These calculated values have been blurred a little, so none is exact.

Method: approximate r2SCAN+rVV10 with HSE06 band edges; property: Schottky barrier height for holes; structure: Fd-3m LaMg2(111) on P63/mmc LaSeF(10-12) (remark: this method failed a lab check: a barrier's change between two metals on one substrate); value: about 1.94 eV.
Based on approximate r2SCAN+rVV10 with HSE06 band edges, the conduction-band offset (SiH minus WS2) for a SiH/WS2 heterobilayer is estimated at about 0.92 eV.
Turning to a nearest-neighbor Zn_In–Mg_In pair in zincblende indium phosphide, the approximate HSE06 E_b (neutral defects, isolated defects minus complex) amounts to 0.0 eV.
With exchange and correlation described by approximate r2SCAN, the E(solute at interface) − E(solute in bulk GaAs) for O as an interstitial at the interface of GaAs on Ge(110) (1.46×10¹⁴ per cm²) is about -0.73 eV.
Approximate r2SCAN (VASP, unrelaxed) predicts the segregation energy E_seg from the bulk for P in a void of the film (site 2, with 1 Ti and 4 Si as neighbours) at a contact of amorphous Ti0.50Si0.50 on Si, sample 1 to be 2.0 eV.
For a system consisting of YB2/H-terminated diamond(001) (remark: this method failed its lab check), the approximate r2SCAN with HSE06 band edges Schottky barrier height for electrons is 3.49 eV.
System: In0.875Ga0.125Sb/InSb on In0.875Ga0.125Sb(001); functional: approximate HSE06+SOC; valence-band offset (In0.875Ga0.125Sb minus InSb): 0.08 eV.
The table lists the approximate HSE06 E_b (neutral defects, isolated defects minus complex) for a nearest-neighbor Vac_O–Vac_Al pair in theta-aluminum oxide (No. 12) as about 7.66 eV.
Approximate HSE06 predicts the E(solute at interface) − E(solute in bulk Si0.75Ge0.25) for Mg in place of Ge or Si at the interface of Si on Si0.75Ge0.25(001) (1.66×10¹⁴ per cm²) (remark: the alloy is an ordered stand-in) to be about -0.04 eV.
This section concerns interstitial sodium diffusion in ordered ferroelectric Hf0.5Zr0.5O2 (charge state +1), whose upper bound on the migration barrier in the (0 1 0) plane in approximate r2SCAN is 2.8 eV.
In the case of a nearest-neighbor F_i–Al_Zr pair in monoclinic zirconium dioxide (No. 14) (remark: Al_Zr–F_i can rearrange into a lower defect), the metastable double acceptor level (-/2-) above E_v from approximate HSE06 is about 1.3 eV.
Approximate HSE06 predicts the interstitial energy in the Al0.25Ga0.75N interior with respect to the main interface site for Al0.25Ga0.75N on GaN(0001) with H incorporated interstitially at the interface (2.85×10¹⁴ cm⁻²) to be -0.09 eV.
Estimated E_b (Al_Si (q = -1) + B_Si (q = -1) → (Al_Si-B_Si) (q = -2), isolated defects minus complex) for a nearest-neighbor B_Si–Al_Si pair in HfSiO4 (hafnium silicate) (No. 141) (remark: Al_Si–B_Si can rearrange into a lower defect) (approximate HSE06): about -0.15 eV.
